# Predictions of a model fitted to DFT

Q: What does ML-r2SCAN meta-GGA give for Ni2FeS4 (Imma)?
A: The plasma frequency is 2.46 eV.

Task: estimate the ML-r2SCAN+rVV10 result for monolayer GaS in contact with Rh (100).
Answer: unrelaxed work of separation 1.46 J/m²

Task: estimate the ML-r2SCAN+rVV10 with HSE06 band edges result for the cubic TaC (100)/hexagonal InN (101̄0) contact (remark: this method failed a lab check).
Answer: electron barrier -0.71 eV

Q: What does ML-HSE06 + spin-orbit coupling give for CdS0.25Se0.75/In0.0625Ga0.9375As0.3125Sb0.6875 on GaSb(001) (remark: this method failed a lab check)?
A: The hole barrier from the first layer into the second is -1.41 eV.